* Pt$_{2}$CoO$_{4}$ (Fd$\bar{3}$m): ML-DFT (r2SCAN) hydrostatic bulk modulus 190 GPa
* In$_{2}$Au$_{4}$BaSi (R$\bar{3}$m): ML-DFT (r2SCAN) interband ε2 (1.25 eV) 32
* Sr3Pd4Zn (P-3c1): ML-DFT (r2SCAN) elastic constant (C13) 38 GPa
* Pt$_{4}$Ru$_{2}$Pd$_{2}$Tc$_{3}$ (C222): ML-DFT (r2SCAN) unscreened plasma energy of free electrons 4.2 eV